Surrogate-model predictions

## Ba2PdF6(100) (Cmce) covered by Zn2SnO4(001) (Imma) [spinel (100)]
ML-estimated r2SCAN+rVV10 results
ideal work of separation (W_sep): 1.3 J/m^2

## TbNiSb(100) (F-43m) covered by NiSi2(111) (Fm-3m)
ML-estimated r2SCAN+rVV10 results
remark: this method failed a lab check: work of separation
ideal work of separation (W_sep): 2 J/m^2

## I41/amd Mo2N(001) on Pm-3m BaSnO3(110)
ML-estimated r2SCAN+rVV10 results
remark: this method failed a lab check: work of separation
ideal work of separation (W_sep): 2.5 J/m^2

## F-43m ErNiSb(110) on Cc Cu2SiSe3(010)
ML-estimated r2SCAN+rVV10 results
ideal work of separation (W_sep): 1.5 J/m^2

## Sr(001) in contact with MoSi-terminated Mo3Si(001) (A15 type)
ML-estimated r2SCAN+rVV10 results
remark: this method has passed no lab check, and failed one on pairs that react
separation work: 1.9 J/m^2

## NaBr(110) (Fm-3m) covered by MgAg(111) (Pm-3m)
ML-estimated r2SCAN+rVV10 results
remark: this method failed a lab check: work of separation
ideal work of separation (W_sep): 0.4 J/m^2

## IrAs3(110) (Im-3) covered by CuGaTe2(110) (I-42d)
ML-estimated r2SCAN+rVV10 results
ideal work of separation (W_sep): 1.4 J/m^2

## ZrSe2(0001) (P-3m1) covered by Ir2P(100) (Fm-3m)
ML-estimated r2SCAN+rVV10 results
remark: this method failed a lab check: work of separation
ideal work of separation (W_sep): 1.6 J/m^2

## AlSb(110) (F-43m) covered by LaPd3(100) (Pm-3m)
ML-estimated r2SCAN+rVV10 results
remark: this method failed a lab check: work of separation
ideal work of separation (W_sep): 2.6 J/m^2

## ZrOS(100) (P2_13) covered by LaSF(101) (P4/nmm)
ML-estimated r2SCAN+rVV10 results
ideal work of separation (W_sep): 1.5 J/m^2

## Fd-3m LuIr2(111) on Pm-3m ErMg(100)
ML-estimated r2SCAN+rVV10 results
ideal work of separation (W_sep): 4.1 J/m^2

## CaPtF6(01-12) (R-3) covered by Nb(110) (Im-3m)
ML-estimated r2SCAN+rVV10 results
remark: this method failed a lab check: work of separation
ideal work of separation (W_sep): 4.7 J/m^2